Properties predicted by machine learning for materials that may not exist (not simulated directly):

Calculations on Cs2VAgF6 [P2/m, #10] with ML-DFT (r2SCAN) yield a predicted band gap of 1.1 eV.

With ML-r2SCAN+U, we obtain for Ba6Ti5GeS12O6 [P21/c] an electron effective mass of 5 m_e.